ML-r2SCAN+rVV10 predicts that amorphous Te0.66W0.31As0.03 (remark: a learned potential made the glass) has a Young's modulus of 33 GPa.